hcp W, dilute limit of S doping by ML-DFT-r2SCAN => enthalpy of dissolution of the solute from its elemental form 2.72 eV
Rh (space group Fm-3m), dilute Al solute by ML-DFT-r2SCAN => enthalpy of dissolution of the solute from its elemental form -2.01 eV
Ti (space group No. 194), dilute limit of Mo doping by ML-DFT-r2SCAN => enthalpy of dissolution of the solute from its elemental form 0.59 eV
fcc Ni, dilute limit of Ge doping by ML-DFT-r2SCAN => enthalpy of dissolution of the solute from its elemental form -0.78 eV
Zn (space group No. 141), dilute limit of Sr doping by ML-DFT-r2SCAN => enthalpy of dissolution of the solute from its elemental form 0.53 eV
Ir (space group P63/mmc), dilute Co solute by ML-DFT-r2SCAN => enthalpy of dissolution of the solute from its elemental form 0.01 eV
Se (space group No. 166), dilute limit of Cu doping by ML-r2SCAN+rVV10 => enthalpy of dissolution of the solute from its elemental form -0.02 eV
fcc Pd, dilute limit of Ge doping by ML-DFT-r2SCAN => enthalpy of dissolution of the solute from its elemental form -1.45 eV
fcc Al, dilute limit of V doping by ML-DFT-r2SCAN => enthalpy of dissolution of the solute from its elemental form -0.74 eV
Au (space group Fm-3m), dilute Ga solute by ML-DFT-r2SCAN => enthalpy of dissolution of the solute from its elemental form -0.22 eV
bcc Mo, dilute limit of N doping by ML-DFT-r2SCAN => enthalpy of dissolution of the solute from its elemental form 1.23 eV